gold gallium selenide (AuGaSe2) in No. 9, gallium-on-selenium antisite, in the growth that favours it most | ML-r2SCAN with HSE06 band edges (remark: further charges may be stable) | formation energy (E_F = E_g/2): 3.3 eV
Cs4Ca3Cl10 in I4/mmm | ML-r2SCAN+rVV10 (remark: without LO-TO splitting) | highest optical phonon frequency at Γ: 298 cm^-1